Rough figures, taken from calculations and perturbed at random

monoclinic HfO2, La_Hf-Li_i pair
functional: approximate HSE06
remark: some electrons of La_Hf–Li_i(-1) may be the host's own; some electrons of La_Hf–Li_i(-2) may be the host's own
(2−/−) level relative to the valence band maximum: 5.7 eV